Machine-learning estimates, not calculations

Pnnm In4Se3(010) on Pm-3m RbAu(100)
functional: ML-predicted r²SCAN+rVV10
work of separation: 0.5 J/m²

Fm-3m Ir(110) on P4/mmm TiAl(110)
functional: ML-predicted r²SCAN+rVV10
work of separation: 5.8 J/m²

P21/c Pt5Se4(001) on Pm-3m YbHg(110)
functional: ML-predicted r²SCAN+rVV10
work of separation: 2.4 J/m²

Pbam PbZrO3(001) on P42/ncm AuI(001)
functional: ML-predicted r²SCAN+rVV10
work of separation: 0.4 J/m²

Cmcm ScGe(001) on Pm-3m YB6(111)
functional: ML-predicted r²SCAN+rVV10
work of separation: 1.8 J/m²

Pnma Co2Si(100) on Pm-3m CoAl(110)
functional: ML-predicted r²SCAN+rVV10
work of separation: 4.1 J/m²

P21/m NbSe3(001) on Fm-3m Co2FeAl(111)
functional: ML-predicted r²SCAN+rVV10
work of separation: 2.3 J/m²

Cmcm TaB(010) on C2/m Ni3Sn4(100)
functional: ML-predicted r²SCAN+rVV10
work of separation: 4.5 J/m²

Pm-3m LiTl(111) on P63/mmc LiNbO2(0001)
functional: ML-predicted r²SCAN+rVV10
remark: this method failed a lab check: work of separation
work of separation: 1.3 J/m²

Cmcm CaAg(111) on Fm-3m Pt(111)
functional: ML-predicted r²SCAN+rVV10
work of separation: 3.3 J/m²

Pm-3n Mo3Ge(111) on Pm-3n W(111)
functional: ML-predicted r²SCAN+rVV10
work of separation: 6.1 J/m²

F-43m GaSb(100) on F-43m NbFeSb(110)
functional: ML-predicted r²SCAN+rVV10
work of separation: 1.8 J/m²

P4/mmm TiAl(101) on C2/m Pt3Si(11-1)
functional: ML-predicted r²SCAN+rVV10
work of separation: 4.5 J/m²

P63/mmc Ho(0001) on C2/m CoGe(100)
functional: ML-predicted r²SCAN+rVV10
work of separation: 3.6 J/m²

Cmcm Pd3S(110) on Cmce KO(010)
functional: ML-predicted r²SCAN+rVV10
remark: this method failed a lab check: work of separation
work of separation: 1 J/m²

Ta(110) on top of Mo-ended Mo2B(001)
functional: ML-predicted r²SCAN+rVV10
remark: this method has passed no lab check, and failed one on pairs that react
work of separation: 5.6 J/m²

Fm-3m TiC(100) on Fm-3m LiI(100)
functional: ML-predicted r²SCAN+rVV10
remark: this method failed a lab check: work of separation
work of separation: 0.3 J/m²

I4/mcm Ta2Ni(101) on P63mc GaN(10-10)
functional: ML-predicted r²SCAN+rVV10
remark: this method failed a lab check: work of separation
work of separation: 3.1 J/m²

I4/mmm NbPd3(001) on C2/c Cu6Sn5(001)
functional: ML-predicted r²SCAN+rVV10
work of separation: 3.2 J/m²

P21/m Pt6Si5(001) on I41/a SrAu2O4(100)
functional: ML-predicted r²SCAN+rVV10
remark: this method failed a lab check: work of separation
work of separation: 4 J/m²

Fm-3m ErSb(100) on Cmc21 K2S3(110)
functional: ML-predicted r²SCAN+rVV10
remark: this method failed a lab check: work of separation
work of separation: 0.4 J/m²

I4/mcm Hf2Ge(112) on P63/mmc Pt2B(0001)
functional: ML-predicted r²SCAN+rVV10
work of separation: 4 J/m²

Pm-3m NiAl(110) on P42/mnm Ti2N(110)
functional: ML-predicted r²SCAN+rVV10
work of separation: 3.4 J/m²

I4/mmm Pt2Si(112) on P-3m1 CaMg2Sb2(0001)
functional: ML-predicted r²SCAN+rVV10
remark: this method failed a lab check: work of separation
work of separation: 1.7 J/m²